Estimates, from a fitted model

# ML-estimated shear modulus [GPa]; ML-estimated linear expansion coefficient [10⁻⁶/K]
Fd-3m VMo2 77 6.0
NaO$_2$Tb 58 14.4
Ti$_2$AlC$_{0.24}$N$_{0.76}$ 119 8.4
C$_3$Ta$_4$Tl 121 7.3
Ti$_{0.04}$Mo$_{0.96}$ 123 5.6
BNiSe 56 11.3
AlCZr$_3$ 85 7.6
Cu$_5$Hg$_3$ 27.2 22.7